# Approximate values from a learned model for known or invented materials (not simulated directly)

1. TaIr/InGaP2(110): ML-r2SCAN interface energy 0.9 J/m²
2. dicopper antimonide/gallium phosphide (100): ML-r2SCAN interface energy 0.8 J/m²